Predictions of a model fitted to DFT for real and hypothetical materials

ML-r2SCAN predicts that Sc₄Fe₃CuIr₄Rh₂ (space group Cmmm) has a bulk modulus K of 184 GPa.
ML-r2SCAN+rVV10 predicts that RbSnAsS₅ (space group I4̄2d) has a bulk modulus K of 16.2 GPa.
ML-r2SCAN predicts that TiBePdPtAu4 (space group R3) has a bulk modulus K of 172 GPa.
ML-r2SCAN predicts that HfRhAl (space group Pnma) has a bulk modulus K of 161 GPa.
ML-r2SCAN+U+rVV10 gives CoPtCl₆ (space group C2/c) a bulk modulus K of 24.1 GPa.
ML-r2SCAN gives Li₄Cr₃Ti₃Rh₂O₁₆ (space group Cm) a bulk modulus K of 153 GPa.
ML-r2SCAN predicts that FeCdSn2P4 (space group I-4) has a bulk modulus K of 71 GPa.
ML-r2SCAN predicts that Zr₈Ga₂Mg₃N₃ (space group P3̄m1) has a bulk modulus K of 113 GPa.